compound	space group	theory	cohesive energy per atom [eV atom⁻¹]
monoclinic CuAl5S8	C2, monoclinic	ML-r2SCAN+rVV10	4.5
orthorhombic N6TiMg5	Cmmm, orthorhombic	ML-r²SCAN	4.4
rhombohedral TaIn2Se3	R-3m, rhombohedral	ML-r2SCAN+rVV10	4.2
rhombohedral BaNiPdGa	R3m, rhombohedral	ML-r²SCAN	3.9
Ta2Ag2Al2Cd	P-3m1	ML-r²SCAN	4.3
orthorhombic Al3O4F	Cmcm, orthorhombic	ML-r²SCAN	6.2
orthorhombic Co4GaBa	Pmc2_1, orthorhombic	ML-r²SCAN	3.9
rhombohedral HfNi4Al3	R-3m, rhombohedral	ML-r²SCAN	5.1